F incorporated on the S sublattice in gallium(III) sulfide (P61) was studied in ML-HSE06 (remark: further charges may be stable), where its charge-state transition level (0/-1) referenced to the VBM equals 2.04 eV. a P63/mmc Hf (0001) contact on Pnma Sb2S3 (100) was studied in ML-r2SCAN+rVV10 with HSE06 band edges (remark: this method failed a lab check), where its n-type barrier height equals 0.76 eV.